| formula | space group | system | functional | remark | result |
|---|---|---|---|---|---|
| amorphous Hf83Au17 oxide | - | - | ML-r²SCAN | a learned potential made the glass | dielectric constant κ (static) 19.2 |
| ScTe(10-11)/triclinic HfZrO4(001) [baddeleyite (001)] Schottky contact | - | - | ML-r2SCAN+rVV10 with HSE06 band edges | this method failed a lab check | Schottky barrier to the conduction band 0.66 eV |
| tetragonal Zn2Pd | I4/mmm, No. 139 | - | ML-r²SCAN | - | Drude plasma energy ħΩ_p 7.69 eV |
| trigonal Ba2MgTeO6 | P-3m1, No. 164 | - | ML-r²SCAN | without LO-TO splitting | highest Γ-point phonon frequency 737 cm^-1 |
| hexagonal LiSc8Ni4O15 | P6_3/mmc, No. 194 | (10-10)-oriented surface | ML-r²SCAN | - | r²SCAN adsorption energy of H -0.78 eV |
| trigonal LiBiCoF6 | P-31c, No. 163 | (10-12)-oriented surface, from the bulk band edges | ML-HSE | - | ionization potential 7.53 eV |
| tetragonal Ba3Al16Bi3Os7 | P4/mmm, No. 123 | - | ML-r²SCAN | - | Drude plasma energy ħΩ_p 2.78 eV |
| amorphous Ge3As25Se72 (at.%) | - | - | ML-r2SCAN+D3 | a learned potential made the glass | formation energy -0.01 eV per atom |
| cubic K7LiSi8 | Pa-3, No. 205 | (110)-oriented surface | ML-r²SCAN | - | ionization potential 2.60 eV |
| amorphous P5Se84Te11 | - | - | ML-r2SCAN with HSE06's shift | a learned potential made the glass; this method failed a lab check | predicted Tauc optical gap 1.20 eV |
| amorphous SiO2–MgO–TiO2 (65 mol% SiO2, 30 mol% MgO, 5 mol% TiO2) | - | - | an ML model of a learned potential | - | mass density (ρ) 2.44 g/cm3 |
| Sr3Co2Fe2O5S2 | I4/mmm | - | ML-r²SCAN | - | conduction-band effective mass 9.7 m0 |
| monoclinic Tl2CuHgBr6 | C2/m, No. 12 | - | ML-r2SCAN+rVV10 | - | conduction-band effective mass 6.5 m0 |
| rhombohedral Ca3(FeO3)2 | R-3c, No. 167 | Fe self-interstitial (Fe_i) | ML-HSE | further charges may be stable | acceptor ionization energy (1-/0) 3.42 eV |
| monoclinic barium peroxide | P2_1/c, No. 14 | - | ML-r2SCAN+rVV10 | without LO-TO splitting | highest Γ-point phonon frequency 936 cm^-1 |
| single-layer WSSe (Se side down) supported on Ir(100) | - | - | ML-r2SCAN+rVV10 | - | unrelaxed interfacial cleavage energy 1.41 J/m² |
| single-layer ZrS3 supported on ZrSiSe | - | - | ML-r2SCAN+rVV10 with HSE06 band edges | this method failed a lab check | Schottky barrier to the conduction band 0.29 eV |
| monoclinic Na2Mg(SO4)2 | C2/c, No. 15 | - | ML-HSE | - | optical dielectric constant 2.29 |
| cubic La3Nd3In6Bi4O24 | Ia-3d, No. 230 | - | ML-r²SCAN | - | ε_elec from r2SCAN 4.90 |
| Ge/In0.625Ga0.375As on GaAs(001) | - | - | ML-HSE06 + spin-orbit coupling | this method failed a lab check | VBO (Ge − In0.625Ga0.375As) 0.32 eV |
| solid solution of bismuth in tantalum at a temperature of 900 K | - | - | ML-r²SCAN | - | grain-boundary segregation free energy ΔG_seg -0.69 eV |
| single-layer PdSe2 supported on Mo(110) | - | - | ML-r2SCAN+rVV10 with HSE06 band edges | this method failed a lab check | Schottky barrier to the conduction band 1.12 eV |
| Rh(111) on SiC(11−20) (4H structure) | - | - | ML-r2SCAN+rVV10 with HSE06 band edges | - | Schottky barrier to the conduction band 1.76 eV |
| Na2NbV2Cu12Ag | R3m | - | ML-r²SCAN | - | B_0 113 GPa |
| hexagonal BaCd(CO3)F2 | P6_3/m, No. 176 | - | ML-r2SCAN+U | - | hole eff. mass 7.6 m0 |
| amorphous C10Te31H59 (at.%, ρ = 1.973 g/cm³) | - | - | ML-r2SCAN+rVV10 | a learned potential made the glass | formation energy -0.01 eV per atom |
| orthorhombic SbPSe3 | Pnma, No. 62 | phosphorus–antimony anti-site defect pair, charge: 0 | ML-r2SCAN+rVV10 | - | antisite pair formation energy (nearby sites) 0.50 eV |
| PbSi26C27 | F-43m | (110) surface, from the bulk band edges | ML-HSE | - | ionization potential 6.28 eV |
| cubic Ba3U2O9 | Fd-3m, No. 227 | (100)-oriented surface, from the bulk band edges | ML-r²SCAN | - | ionization potential 4.18 eV |
| In0.8125Al0.1875P/ZnS0.3125Te0.6875 heterojunction grown on InP(001) | - | - | ML-HSE06 + spin-orbit coupling | this method failed a lab check | VBO (In0.8125Al0.1875P − ZnS0.3125Te0.6875) -0.29 eV |
| rhombohedral In3SnTe3 | R-3, No. 148 | (2-1-13)-oriented surface | ML-r2SCAN+rVV10 | - | surface formation energy 0.36 J/m² |
| KRaBiO4 | P1 | (001) surface | ML-r²SCAN | - | surface formation energy 0.42 J/m² |